Output of a DFT surrogate for real and hypothetical materials (not calculations).

ML-PBEsol, from the Fermi surface run on Sc₇Zn₃Ga₂₅Pd (#139) finished: mean plasma frequency = 3.9 eV